{"compound": "Sr2Th2Ga5Ir", "space_group": "Pmma", "method": "ML-r2SCAN", "bulk modulus [GPa]": 64}